Ag1 La1 O1 S2 Sr1 (Cmcm, orthorhombic) was studied in ML-r2SCAN+rVV10, where its electron effective mass for density of states calculations equals 0.75 m_e.
Within ML-r²SCAN, NbZn14Sn6Pt intermetallic (P-6, hexagonal) is found to have an absorption cross section per unit volume of a small sphere in water from 400 to 700 nm of 8.90 μm²/μm³.
Within ML-r²SCAN, W3Rh3Pt2 intermetallic (Pmmm, orthorhombic) is found to have an E_coh of 6.68 eV per atom.
Ge3 Mn1 O10 Ti1 Zn1 (Cmc21, orthorhombic) was studied in ML-r2SCAN+U shifted to the HSE06 gap, where its estimated absorption onset energy minus bandgap equals 0.305 eV.
Within ML-r²SCAN, Al3Cr3Cd14O4 (Fmm2) is found to have a DOS at E_F of 0.184 per eV per atom.
AcAg35 (P-6m2) was studied in ML-r²SCAN, where its DOS at E_F equals 0.280 per eV per atom.
The (010) facet of C1 Rb1 Sb1 Te3 (Cmcm, orthorhombic) was studied in ML-r²SCAN, where its mean in-plane tensile surface stress equals -0.02 N/m.
Within ML-r²SCAN, Ba1 O10 Sc2 Si3 (P21/m, monoclinic) (at 300 K) is found to have a 90% quantile of the κ_L-weighted phonon frequency distribution of 239 1/cm.
Mn6Cu5Au intermetallic (Immm, orthorhombic) was studied in ML-r²SCAN, where its reflectivity at 450 nm equals 45.6 %.
Within ML-r2SCAN+rVV10, selenium oxydifluoride (P21, monoclinic) is found to have an estimated direct band gap deformation potential ∂E_g,dir/∂ln V of 1.25 eV.
calcium actinium platinum oxide (CaAc2PtO6) (P21/c, monoclinic) was studied in ML-r2SCAN shifted to the HSE06 gap, where its long-wavelength birefringence equals 0.0206.
Within ML-r²SCAN, indium rhodium germanide (InRhGe) (P-62m, hexagonal) is found to have an elastic stiffness C12 of 107 GPa.
Within ML-r²SCAN, Ag2GeF6 (P321) is found to have an ionic dielectric constant of 3.77.
Within ML-r2SCAN with HSE06 band edges, the point defect F_Se in iron diselenide (Pnnm, orthorhombic) (in the growth that favours it most) (remark: further charges may be stable) is found to have an E_f(q = +1, E_F = E_VBM) of 1.93 eV.
Within ML-r²SCAN, Y2AlSn2 (C2/m) is found to have a DOS(E_F) of 0.338 per eV per atom.
Within ML-r²SCAN, In3Cu2 intermetallic (P4/mbm, tetragonal) is found to have an ε″ (interband, 1.5 eV) of 40.5.
Within ML-r²SCAN, U2CoAg3 intermetallic (R-3m, rhombohedral) is found to have a current spin polarization of -27 %.
C1 O4 Ta1 (P2/c, monoclinic) was studied in ML-HSE, where its estimated smallest same-k valence-to-conduction gap with SOC equals 4.08 eV.
Within ML-r²SCAN, yttrium palladium platinum selenide (Y6PdPt2Se3) (C2/m, monoclinic) is found to have a max. plasma freq. of 2.97 eV.
Within ML-r2SCAN+U, silver manganese oxide (AgMn2O4) (I41/amd, tetragonal) is found to have a current spin polarization of 99 %.
Within ML-r2SCAN+rVV10 shifted to the HSE06 gap, lithium lead manganese chloride (Li2PbMnCl8) (Pmmn, orthorhombic) is found to have a 589 nm absorption coefficient due to k-conserving transitions of 2.5 per μm.
copper tin molybdenum oxide (CuSn16Mo7O48) (P1, triclinic) was studied in ML-r2SCAN+U, where its FM stabilisation energy against the most favourable competing order equals -2 meV per magnetic atom.
Within ML-r²SCAN, TbPtIn intermetallic (P-62m, hexagonal) is found to have an ε″ (interband, 2 eV) of 17.7.
Ba3Mg2Ag intermetallic (Cmmm, orthorhombic) was studied in ML-r²SCAN, where its ε″ (interband, 0.5 eV) equals 50.